Estimated by a model fitted to DFT

estimated r²SCAN+rVV10 run on F-43m TiNiSn (110) grown on Pnma LaInO3 (100) finished: work of separation = 2.5 J/m²
estimated r²SCAN+rVV10 run on Fm-3m TiC(100) on Fm-3m NdN(100) (remark: this method failed a lab check: work of separation) finished: work of separation = 1.4 J/m²
estimated r²SCAN+rVV10 run on Fm-3m Pt (111) grown on P6/mmm VB2 (10-11) finished: work of separation = 3.8 J/m²
estimated r²SCAN+rVV10 run on Fm-3m TiN (100) grown on Pm-3m YbPd (110) finished: work of separation = 1.5 J/m²
estimated r²SCAN+rVV10 run on C2/m Ni3Sn4 (001) grown on Pm-3m YbIn (110) finished: work of separation = 2.1 J/m²
estimated r²SCAN+rVV10 run on Im-3m Ta (110) grown on Pbcm PbO (100) (remark: this method failed a lab check: work of separation) finished: work of separation = 0.8 J/m²
estimated r²SCAN+rVV10 run on P-4m2 Si3Ge (210) [diamond structure (310)] grown on Cmc21 BaZnF4 (010) finished: work of separation = 0.6 J/m²
estimated r²SCAN+rVV10 run on I41/a BaWO4 (001) grown on P4/nmm LaSF (001) finished: work of separation = 1.1 J/m²
estimated r²SCAN+rVV10 run on Fd-3m PrMg2 (100) grown on I4/mmm MoSi2 (001) finished: work of separation = 3.1 J/m²
estimated r²SCAN+rVV10 run on I4/mcm Hf2Si (211) grown on I4/mcm TiSb2 (101) finished: work of separation = 2.8 J/m²
estimated r²SCAN+rVV10 run on Pbcn W2C (010) grown on Pnma GdAlO3 (001) (remark: this method failed a lab check: work of separation) finished: work of separation = 2.6 J/m²
estimated r²SCAN+rVV10 run on R3m NiS (11-20) grown on R3m BaTiO3 (11-20) (remark: this method failed a lab check: work of separation) finished: work of separation = 0.6 J/m²
estimated r²SCAN+rVV10 run on P-6m2 ZrTe (10-11) grown on Fm-3m YH2 (110) finished: work of separation = 1.9 J/m²
estimated r²SCAN+rVV10 run on Cmcm NiB (010) grown on Cmcm VB (010) finished: work of separation = 6 J/m²
estimated r²SCAN+rVV10 run on Pnma GdScO3 (100) grown on P42/mnm TiO2 (101) finished: work of separation = 1.6 J/m²
estimated r²SCAN+rVV10 run on I-42d CuGaS2 (110) grown on Pm-3m CsAu (110) finished: work of separation = 0.7 J/m²